Machine-learning estimates, not calculations

tetragonal TiAlN2(110) [rock salt (100)]/rhombohedral KDyS2(10-14) interface
functional: ML-estimated r²SCAN+rVV10
remark: this method failed a lab check: work of separation
work of separation: 1 J/m²

tetragonal BaTiO3(100)/cubic PtP2(100) interface
functional: ML-estimated r²SCAN+rVV10
work of separation: 1.3 J/m²

cubic Cr(110)/orthorhombic OsAs2(010) interface
functional: ML-estimated r²SCAN+rVV10
remark: this method failed a lab check: work of separation
work of separation: 3.6 J/m²

cubic Fe3Si(110)/tetragonal AgInS2(110) interface
functional: ML-estimated r²SCAN+rVV10
remark: this method failed a lab check: work of separation
work of separation: 2.1 J/m²

hexagonal TaB2(10-11)/tetragonal BaO2(001) interface
functional: ML-estimated r²SCAN+rVV10
remark: this method failed a lab check: work of separation
work of separation: 0.7 J/m²

P63/mmc TaS2(0001) on P-4m2 InGaP2(100) [zincblende (110)]
functional: ML-estimated r²SCAN+rVV10
remark: this method failed a lab check: work of separation
work of separation: 0.4 J/m²

cubic Co(100)/cubic YSb(100) interface
functional: ML-estimated r²SCAN+rVV10
work of separation: 2.2 J/m²

tetragonal TiAlN2(001) [rock salt (100)]/cubic NaBr(100) interface
functional: ML-estimated r²SCAN+rVV10
remark: this method failed a lab check: work of separation
work of separation: 0.6 J/m²

orthorhombic Cu2GeTe3(121)/tetragonal Cu2CdGeTe4(110) interface
functional: ML-estimated r²SCAN+rVV10
remark: this method failed a lab check: work of separation
work of separation: 0.7 J/m²

cubic Cu3NbS4(100)/cubic ZnS(100) interface
functional: ML-estimated r²SCAN+rVV10
work of separation: 0.9 J/m²

tetragonal AlInP2(100) [zincblende (110)]/cubic Mg2Si(110) interface
functional: ML-estimated r²SCAN+rVV10
work of separation: 1.1 J/m²

tetragonal TaO2(110)/hexagonal Ti2GaN(0001) interface
functional: ML-estimated r²SCAN+rVV10
work of separation: 3.7 J/m²

P-3m1 Sm2O2S(0001) on R-3m RbErO2(0001)
functional: ML-estimated r²SCAN+rVV10
work of separation: 0.1 J/m²

cubic ZrIr3(100)/tetragonal BaNb7O9(001) interface
functional: ML-estimated r²SCAN+rVV10
work of separation: 2 J/m²

monoclinic Ga4GeO8(001)/rhombohedral RbTbS2(10-14) interface
functional: ML-estimated r²SCAN+rVV10
work of separation: 0.8 J/m²

orthorhombic CrB(021)/cubic HfRu(110) interface
functional: ML-estimated r²SCAN+rVV10
work of separation: 5.1 J/m²

Zn(0001)–MoC(10−11) (tungsten carbide type) interface
functional: ML-estimated r²SCAN+rVV10
remark: this method has passed no lab check, and failed one on pairs that react
work of separation: 2.5 J/m²

P6/mmm YCu5(10-10) on Pm-3m TbHg(100)
functional: ML-estimated r²SCAN+rVV10
work of separation: 2.7 J/m²

monoclinic NbTe2(20-1)/cubic PtAl(100) interface
functional: ML-estimated r²SCAN+rVV10
work of separation: 0.9 J/m²

cubic Pt(110)/rhombohedral MoS2(0001) interface
functional: ML-estimated r²SCAN+rVV10
remark: this method failed a lab check: work of separation
work of separation: 1.8 J/m²

Pm-3m HoTl(110) on I4/mcm Mo2B(001)
functional: ML-estimated r²SCAN+rVV10
work of separation: 3.3 J/m²

monoclinic Ba2Bi2O5(100)/rhombohedral BaTiF6(11-20) interface
functional: ML-estimated r²SCAN+rVV10
work of separation: 0.3 J/m²

cubic HfRu(100)/cubic C(110) interface
functional: ML-estimated r²SCAN+rVV10
remark: this method failed a lab check: work of separation
work of separation: 5.4 J/m²

Cmcm NbB(010) on Pnma SrCO3(101)
functional: ML-estimated r²SCAN+rVV10
remark: this method failed a lab check: work of separation
work of separation: 0.9 J/m²

P4/nmm Ta2Se(001) on Pm-3m BaZrO3(100)
functional: ML-estimated r²SCAN+rVV10
remark: this method failed a lab check: work of separation
work of separation: 0.5 J/m²

monoclinic MoTe2(001)/monoclinic Nb2Se3(10-1) interface
functional: ML-estimated r²SCAN+rVV10
work of separation: 0.4 J/m²

orthorhombic NiGe(101)/cubic Nb(111) interface
functional: ML-estimated r²SCAN+rVV10
work of separation: 4.1 J/m²

tetragonal CuBSe2(110)/orthorhombic SrSi6N8(100) interface
functional: ML-estimated r²SCAN+rVV10
work of separation: 0.7 J/m²

P63/mmc Zr(0001) on P21/c LaVO4(010)
functional: ML-estimated r²SCAN+rVV10
remark: this method failed a lab check: work of separation
work of separation: 2.4 J/m²

orthorhombic MoGe2(001)/cubic Li2Se(110) interface
functional: ML-estimated r²SCAN+rVV10
remark: this method failed a lab check: work of separation
work of separation: 0.9 J/m²

tetragonal Rb2CaH4(001)/cubic BaSnO3(100) interface
functional: ML-estimated r²SCAN+rVV10
work of separation: 1.2 J/m²

rhombohedral PdCoO2(01-15)/tetragonal In(110) interface
functional: ML-estimated r²SCAN+rVV10
work of separation: 2.6 J/m²